Rough figures, taken from calculations and perturbed at random

Q: What does approximate HSE06 give for the F-on-O substitution immediately neighbouring one Zr atom in place of a host Hf atom in HfO2 in Pca21?
A: The +1/0 level below the conduction band minimum is 1.19 eV.

Task: estimate the approximate HSE06 result for B on Mg's site next to Sc on Mg's site in rock-salt MgO.
Answer: transition level below conduction band (0/-1) 0.33 eV

Task: estimate the approximate HSE06 result for one C atom in place of a host N atom in the first coordination shell of a vacancy on the N sublattice in h-BN in P63/mmc (remark: C_N–v_N(-1) has rearranged away from the named sites; at or just beyond a band edge in HSE06).
Answer: -1/-2 level below the conduction band minimum -0.13 eV

Task: estimate the approximate HSE06 result for the N monovacancy and Y on the Al sublattice on neighbouring sites in wurtzite AlN in P63mc.
Answer: +1/0 level below the conduction band minimum 1.86 eV